* Al0.8125Ga0.1875As0.9375Sb0.0625/In0.875Al0.125P heterostructure, coherently strained to (110)-oriented GaAs: ML-HSE06 + spin-orbit coupling (remark: this method failed a lab check) ΔEv (first layer relative to the second layer) 0.07 eV
* InAs0.75P0.25/In0.1875Ga0.8125P0.25Sb0.75 heterostructure, coherently strained to (001)-oriented InP: ML-HSE06 + spin-orbit coupling (remark: this method failed a lab check) ΔEv (first layer relative to the second layer) -0.60 eV
* In0.375Ga0.625As/Zn0.1875Mg0.8125Se on In0.25Ga0.75As(001): ML-HSE06 + spin-orbit coupling (remark: this method failed a lab check) ΔEv (first layer relative to the second layer) 1.67 eV
* GaAs0.4375Sb0.5625/InP heterostructure, coherently strained to (110)-oriented In0.75Ga0.25As: ML-HSE06 + spin-orbit coupling (remark: this method failed a lab check) ΔEv (first layer relative to the second layer) 0.82 eV
* AlSb/In0.1875Al0.8125As heterostructure, coherently strained to (110)-oriented InAs: ML-HSE06 + spin-orbit coupling (remark: this method failed a lab check) ΔEv (first layer relative to the second layer) 0.48 eV
* GaAs0.6875Sb0.3125/In0.875Al0.125As on AlSb(110): ML-HSE06 + spin-orbit coupling (remark: this method failed a lab check) ΔEv (first layer relative to the second layer) 0.45 eV
* In0.875Al0.125P/In0.25Ga0.75P heterostructure, coherently strained to (110)-oriented In0.3125Al0.6875As: ML-HSE06 + spin-orbit coupling (remark: this method failed a lab check) ΔEv (first layer relative to the second layer) -0.20 eV
* Al0.375Ga0.625As0.25Sb0.75/Al0.5Ga0.5Sb on InAs(001): ML-HSE06 + spin-orbit coupling (remark: this method failed a lab check) ΔEv (first layer relative to the second layer) -0.03 eV